crystal & symmetry & theory & electron mass (in the ab plane) [m_e] \\
\hline
PuRb$_8$O$_6$ & R$\bar{3}$, no. 148 & ML-r²SCAN & 1.09 \\
Te$_3$H$_2$O$_4$ & P4$_1$2$_1$2, no. 92 & ML-r²SCAN+rVV10 & 2.11 \\
PtRb$_3$H$_5$ & P4/mbm, no. 127 & ML-r²SCAN & 1.35 \\
Ni$_3$U$_2$Na$_4$O$_{10}$ & P6$_3$/m, no. 176 & ML-r²SCAN & 11.3 \\
La$_2$Te$_3$ & R$\bar{3}$m, no. 166 & ML-r²SCAN+rVV10 & 0.62 \\
Lu$_2$Ra$_2$O$_5$ & P4/mmm, no. 123 & ML-r²SCAN & 0.47 \\
TaTl$_2$KSe$_4$ & I$\bar{4}$2m, no. 121 & ML-r²SCAN+rVV10 & 1.31 \\
Dy2GeO6Pd & P4_2/mnm, tetragonal & ML-r²SCAN & 3.9 \\
Ga$_2$La$_2$CaSe$_7$ & R32, no. 155 & ML-r²SCAN+rVV10 & 0.68 \\
RuSrH$_8$ & I4mm, no. 107 & ML-r²SCAN & 0.81 \\
Fe$_9$Cd$_3$O$_{16}$ & R$\bar{3}$, no. 148 & ML-r²SCAN+U & 2.45 \\
Ba3SrIrO6 & R-3c & ML-r²SCAN & 5.8 \\